These notes report only estimates from a machine-learned model of what the named methods would give, not calculations or measurements. Some random noise has been added.

ML-HSE06 binding energy (separated minus paired, all defects neutral) for vanadium at an interstitial site in the first coordination shell of Na occupying one Ga site in GaP: 3.0 eV.
The neutral-pair binding energy for germanium containing Na substituting for Ge and the Na_Ge substitutional defect as nearest neighbours, according to ML-HSE06, is 2.4 eV.
Density functional theory with ML-HSE06 puts the binding energy of the added interstitial for one Au atom in an interstitial position held at the vacancy-centred Be2V cluster in Si (remark: all defects neutral) at 4.8 eV.
If you need the total binding energy for a monovacancy with one Bi and two Be substituted in its first shell in Ge (remark: all defects neutral), ML-HSE06 gives 3.15 eV.
We consider the Sn2CV complex in Ge (Fd-3m), for which the ML-HSE06 vacancy-dopant cluster binding energy (amount by which the neutral cluster lies below all its isolated neutral parts) is 1.5 eV.
Evaluating the energy of segregation (dopant at the optimal interface site minus dopant in the semiconductor) for amorphous Ti0.8Zr0.2O2 on Ge(001) with substitutional Sb at the interface (remark: an idealized interface; a learned potential made the glass) with ML-r2SCAN gives -0.60 eV.
The defect-pair binding energy (all species neutral, positive for attraction) that ML-HSE06 assigns to a single Ta interstitial and the Se_O substitutional defect side by side in HfZrO4 (Pc) is 0.7 eV.
Property: neutral complex binding energy; system: P at a site normally held by S paired with a single S adatom at nearest-neighbour distance in monolayer MoS2; ML-HSE06 value: 1.72 eV.
With the ML-r2SCAN functional, the energy of segregation (dopant at the optimal interface site minus dopant in the semiconductor) for NbAl3 on Si(001) with the Al_i defect at the interface (remark: an idealized interface) works out to -1.06 eV.
For Mg substituting for Ge at the boundary between Ge(111) and a film of Li (remark: an idealized interface), the segregation energy per atom (most stable interface position minus a position inside the semiconductor) expected from ML-r2SCAN is -1.0 eV.
For reference, the ML-r2SCAN segregation energy (negative when the best interface site is more stable than a site inside the semiconductor) for B on a host lattice site at the junction of LaRh3 and Si(111) (remark: an idealized interface) is -0.65 eV.
ML-r2SCAN | one B atom in an interstitial position at the boundary between Ge(001) and a film of amorphous Tm0.9Zn0.1O1.45 (remark: an idealized interface; a learned potential made the glass) | energy of segregation (dopant at the optimal interface site minus dopant in the semiconductor) | -6.3 eV
The table lists the ML-r2SCAN+rVV10 relaxed adhesion energy (work per area to split the interface, minimized over which surface keeps the impurity) for Al3Sc(111) on SiC(11-20) (4H structure) with B at an areal density of 5.6 nm^-2 trapped beneath the film (remark: this method failed its lab check) as about 2.5 J/m2.
The ML-HSE06 prediction for the neutral-state binding energy of interstitial H and substitutional Sc on the Ge site side by side in quartz-type GeO2 is 4.6 eV.
ML-HSE06 predicts the vacancy-dopant cluster binding energy (amount by which the neutral cluster lies below all its isolated neutral parts) for a vacancy with one Sn and two In on neighbouring lattice sites in Si (Fd-3m) to be 4.3 eV.
According to ML-HSE06, the pair binding energy for the Ga vacancy and substitutional Sc on the In site side by side in InGaAs2 (P-4m2) (remark: all defects neutral) equals 0.2 eV.
